# Machine-learning estimates for real and hypothetical materials (not simulated directly)

We ran ML-r²SCAN on Be₁₀O₇N₂ (R3m) and found that its electronic permittivity is 3.27.

We ran ML-HSE06 on K12BiNb3O16 (R3m) and found that its electronic permittivity is 2.70.

When Mg₆GeO₈ (Fm3̄m) is calculated with ML-r²SCAN, the electronic permittivity is 2.96.

When Sr₂La₄Al₆SnO₁₉ (Ima2) is calculated with ML-r2SCANh, the electronic permittivity is 3.59.